Machine-learning estimates, not calculations

Zirconium in place of one gallium atom paired with a lithium interstitial in β-Ga2O3 was studied in ML-HSE06, where its binding energy (positive if they attract) (Zr_Ga(+1) + Li_i(+1) → Zr_Ga–Li_i(+2)) equals -0.39 eV.
F on the N site next to substitutional Lu on the B sublattice in BN (F-43m) was studied in ML-estimated HSE06, where its complex binding energy, F_N(-1) + Lu_B(0) → F_N–Lu_B(-1) equals 2.84 eV.
Within surrogate HSE06, Mn in place of one Al atom next to a Mn_Al substitution in wurtzite AlN is found to have a pair binding energy (Mn_Al(0) + Mn_Al(0) → Mn_Al–Mn_Al(0)) of 0.52 eV.
Substitutional Sc on the Si site as a nearest neighbour of Sr substituting for Si in beta-Si3N4 was studied in ML-estimated HSE06, where its fixed-charge binding energy (q = -3) equals -0.97 eV.
Cl substituting for S and one Cl atom in place of a host S atom on neighbouring sites in zinc-blende ZnS was studied in ML-HSE06, where its binding energy (positive if they attract) (between neutral defects) equals 0 eV.
Within ML-r2SCAN, Ni in interstitial configuration [+2] in SiGe, ordered as zinc blende (the real alloy is random) is found to have an energy barrier for diffusion (excluding formation) of 0.65 eV.
Within ML-estimated HSE06, Al on Ga's site next to interstitial vanadium (V, which isn't a vacancy) in wurtzite GaN (P63mc) is found to have an association energy for Al_{Ga}⁰ + vanadiumᵢ⁰ ⇌ (Al_{Ga}–vanadiumᵢ)⁰ (positive means attraction) of 0.07 eV.
A nearest-neighbor pair of interstitial Fe and an Y atom occupying a Ga site in zinc-blende GaSb (F-43m) was studied in ML-estimated HSE06 (remark: shallow levels aren't counted), where its energy of the +1/0 transition above the valence band top equals 0.26 eV.